Estimated by a model fitted to DFT

cubic MgSe2(100) with an orthorhombic ZrPtGe(001) overlayer; ML-predicted r2SCAN+rVV10 (remark: this method failed a lab check: work of separation); work of interfacial separation: 1.51 J m-2